BaSrHfSnO$_{6}$ (space group F$\bar{4}$3m), substitutional Li on the Sr site by ML-r²SCAN with HSE06 band edges (remark: further charges may be stable) → transition level above valence band (0/-1) 0.7 eV
amorphous N93O5C2 at 2.470 g/cm³ by ML-r²SCAN+rVV10 (remark: a learned potential made the glass) → formation energy 0.0 eV/atom